Estimated by a model fitted to DFT

crystal & symmetry & system & functional & result \\
\hline
alpha-GaN & - & hafnium atom occupying a gallium site paired with a P_N substitution & ML-predicted HSE06 & charge-neutral pair binding energy -0.22 eV \\
monoclinic ZrO2 & - & Sc on Zr's site next to a vacancy of Zr & surrogate HSE06 & binding energy (positive if they attract) (Sc_Zr(-1) + v_Zr(0) → Sc_Zr–v_Zr(-1)) 0.22 eV \\
rock-salt MgO & - & first-neighbour pair formed by a single Na atom replacing Mg and C on the Mg sublattice & surrogate HSE06 & energy gain upon C_Mg(+2) + Na_Mg(-1) → C_Mg–Na_Mg(+1) 1.29 eV \\
wurtzite BeO & - & cobalt in an interstitial position complexed with vanadium in an interstitial position & estimated HSE & complex binding energy for Co_i (q = -1) + vanadium_i (q = 0) -> (Co_i-vanadium_i) (q = -1) (positive = bound) 2 eV \\
InGaZnO4 & P2/m & substitutional Sn on the In site as a nearest neighbour of In substituting for Ga, an ordered alloy & surrogate HSE06 & binding energy with the Fermi level at the valence band's top -0.07 eV \\
Ge-I & - & single Au atom replacing Ge and the V_Ge defect side by side & ML-estimated HSE06 & reaction energy gain for Au_Ge(-1) + v_Ge(-2) → Au_Ge–v_Ge(-3) 1.37 eV \\
cubic GaAs & - & S on As's site next to Zr on Ga's site & surrogate HSE06 & binding energy when E_F lies at the valence band's top -0.3 eV \\
Hf0.5Zr0.5O2 in hafnia's polar orthorhombic form, with Hf and Zr in alternate (001) planes & - & N interstitial immediately neighbouring the O_i defect & surrogate HSE06 & binding energy with the Fermi level at the host's own trapped hole's level -1.1 eV \\
β-Ga2O3 & - & Ta replacing a Ga atom beside substitutional As on the O sublattice & ML-estimated HSE06 & binding energy (attraction positive) for As_O(+3) + Ta_Ga(+2) → As_O–Ta_Ga(+5) -1.6 eV \\
monoclinic HfO2 & P21/c & La_Hf substitutional defect next to a vacancy left by a missing Hf atom & estimated HSE06 & binding energy for La_Hf(-1) + v_Hf(+1) → La_Hf–v_Hf(0) 1.34 eV \\
fluorite CaF2 & - & interstitial Cr directly beside an empty F lattice site & surrogate HSE06 & pair binding energy at total charge 0 1.13 eV \\
rhombohedral LaAlO3 & - & nearest-neighbour pair of one Li atom in place of a host Al atom and the Mg_Al substitutional defect & ML-predicted HSE06 & complex binding energy, Li_Al(-2) + Mg_Al(-1) → Li_Al–Mg_Al(-3) -0.32 eV \\
wurtzite ZnO & - & interstitial Ni next to interstitial Zn & ML-HSE06 & binding energy (positive if they attract) (between neutral defects) 0.47 eV \\
fluorite CeO2 & - & Ge_Ce-Li_Ce complex & ML-HSE06 & binding energy (attraction positive) for Ge_Ce(0) + Li_Ce(-1) → Ge_Ce–Li_Ce(-1) 0.72 eV \\
zinc-blende CdTe & F-43m & complex of Zr at a site normally held by Cd and one Ag atom in place of a host Cd atom at nearest-neighbour separation & ML-estimated HSE06 & binding energy (positive if they attract) (Ag_Cd(-1) + Zr_Cd(+2) → Ag_Cd–Zr_Cd(+1)) 0.57 eV \\
cubic Y2O3 & Ia-3 & Si on Y's site next to interstitial vanadium (V, which isn't a vacancy) & ML-HSE06 & binding energy E_b ((Si_Y-vanadium_i)^{-} formed from Si_Y^{-} + vanadium_i^{0}, positive if bound) 2.01 eV \\
bixbyite In2O3 & Ia-3 & phosphorus atom occupying an indium site beside carbon substituting for oxygen & ML-HSE06 & binding energy for C_O(+4) + P_In(+2) → C_O–P_In(+6) -0.09 eV \\
silicon & - & substitutional Sn on the Si site as a nearest neighbour of a single Li atom replacing Si & estimated HSE06 & binding energy associated with Li_Si(0) + Sn_Si(0) → Li_Si–Sn_Si(0) 0.66 eV \\
4H-SiC & P63mc & complex of an aluminum atom occupying a silicon site and an extra, interstitial chlorine atom & estimated HSE06 & binding energy for Al_Si(-1) + Cl_i(-1) → Al_Si–Cl_i(-2) 0 eV \\
diamond & - & interstitial C next to interstitial N & ML-estimated HSE06 & energy lowering upon pairing, C_i(0) + N_i(-1) → C_i–N_i(-1) 4.53 eV \\
h-BN & - & nearest-neighbor pair of interstitial hydrogen and an arsenic atom occupying a boron site & ML-predicted HSE06 & fixed-charge binding energy for As_B(0) + H_i(-1) → As_B–H_i(-1) 0.99 eV \\
wurtzite AlN & P63mc & nearest-neighbour configuration of a single Mo atom replacing Al and one Ag atom in place of a host Al atom & ML-predicted HSE06 & binding energy for all-neutral constituents 4.01 eV \\
α-quartz SiO2 & - & 1NN complex of O at an interstitial site with F substituting for O & ML-HSE06 & binding energy (positive if they attract) (F_O(+1) + O_i(-2) → F_O–O_i(-1)) 5.5 eV \\
zinc-blende GaP & F-43m & substitutional F on the P site next to a vacant Ga site & ML-estimated HSE06 & fixed-charge binding energy (q = -1) 3.25 eV \\
bulk 2H-WS2 & - & Re_W-Na_i complex & surrogate HSE06 & binding energy of the pair in charge state +2 -0.6 eV \\
zinc-blende AlAs & F-43m & complex of Na in place of one Al atom and a K atom at an interstitial site & ML-predicted HSE06 & binding energy with the Fermi level at mid-gap 1.02 eV \\
sphalerite ZnSe & - & H interstitial and one S atom in place of a host Se atom on neighbouring sites & ML-HSE06 & stabilization energy of the pair in S_Se(0) + H_i(-1) → S_Se–H_i(-1) 0.29 eV \\
2H-MoS2 & P63/mmc & complex of W occupying one Mo site and Ga on the Mo sublattice at nearest-neighbour separation & ML-HSE06 & association energy for Ga_Mo(0) + W_Mo(0) → Ga_Mo–W_Mo(0) -0.08 eV \\
rutile TiO2 & - & F_O substitution next to interstitial Cu & estimated HSE06 & binding energy (positive if they attract) (between neutral defects) 0.15 eV \\
zinc-blende GaSb & F-43m & Ag_Ga substitution paired with a Ta atom occupying a Ga site & estimated HSE06 & charge-conserving binding energy for Ag_Ga(-2) + Ta_Ga(0) → Ag_Ga–Ta_Ga(-2) 0 eV \\
β-Si3N4 & - & Ga_Si-La_Si complex & ML-predicted HSE06 & neutral binding energy 0.76 eV \\
SiGe, ordered as zinc blende (the real alloy is random) & - & Ga atom occupying a Si site paired with Y on the Si site & ML-estimated HSE06 & equilibrium binding energy at the valence band's top 0.33 eV \\